formula  symmetry  system  theory  result
NiZr3Sn6Te6  R-3  (02-21) surface  ML-BEEF-vdW, on RPBE's structures  H adsorption energy (BEEF-vdW) -0.06 eV
(101) tetragonal Cu1 Ga1 Ti6 surface  P4/mmm  -  ML-r2SCAN  CO adsorption energy (r2SCAN) -3.53 eV
(112) tetragonal Au1 Nb6 Ta5 surface  P4/mmm  -  ML-RPBE  ΔE_OH* (RPBE) -1.73 eV
(001) tetragonal Ge2 Pt2 Y1 surface  I4/mmm  -  ML-r2SCAN  CO adsorption energy (r2SCAN) -1.08 eV
(112) tetragonal Ag2 Mn1 Sb2 Sn1 surface  P$\bar{4}$m2  -  an ML model of the study of adsorption in HSE06+D4 (starting from r2SCAN+rVV10's structures)  O adsorption energy (HSE06+D4) 0.67 eV
(001) monoclinic Co2 Se5 Y2 surface  C2/m  -  an ML model of the study of adsorption in HSE06+D4 (starting from r2SCAN+rVV10's structures)  CO adsorption energy (HSE06+D4) -0.74 eV
NiPt2Ag12Au21  P-3m1  (0001) surface  ML-RPBE  DFT (RPBE) adsorption energy for H* 0.20 eV
(101) tetragonal Al2 S4 Zn1 surface  P$\bar{4}$2m  -  ML-RPBE  DFT (RPBE) adsorption energy for H* 0.96 eV